Ta$_2$WC$_2$ in #71 | ML-r²SCAN+D4 | formation energy -0.5 eV per atom
amorphous antimony-hydrogen (85 at.% Sb and 15 at.% H, mass density 2.163 g cm⁻³) | ML-r²SCAN+rVV10 (remark: a learned potential made the glass) | Young's modulus 39 GPa
crystalline HfMg on amorphous HfO2 | ML-r²SCAN (remark: a learned potential made the glass) | unrelaxed work of separation 3.2 J/m²
Mo$_3$Ga/GaAs (100) Schottky contact | ML-r²SCAN with HSE06 band edges (remark: this method failed a lab check) | electron barrier 0.6 eV
Sr3MgAl4Zn4Ga4 in P21/m | ML-r²SCAN | shear modulus 39 GPa
Ba$_2$Hg(BO$_3$)$_2$(001) slab in #15 | ML-r²SCAN+rVV10 | surface energy 0.5 J/m²
amorphous germanium-antimony-tellurium-sulfur (8 at.% Ge, 13 at.% Sb, 18 at.% Te and 61 at.% S) | ML-r²SCAN+D3 (remark: a learned potential made the glass) | predicted gap without tail states 1.4 eV
CaCeCrTiO6 in Cm | ML-r²SCAN, with HSE06's ε∞ | static dielectric constant 30
Zn$_2$CdTe$_2$S in #9 | ML-r²SCAN+rVV10 | bulk modulus 56 GPa
SrAg2SnSe2S2 in C2 | ML-r²SCAN and r²SCAN+rVV10 | static dielectric constant 15
YGa$_3$O$_6$ in #206, V$_{\mathrm{Y}}$ | ML-HSE06 (remark: further charges may be stable) | transition level above valence band (+1/0) 1.5 eV
UNi$_2$S$_6$ in #12 | ML-r²SCAN+rVV10 | shear modulus 20 GPa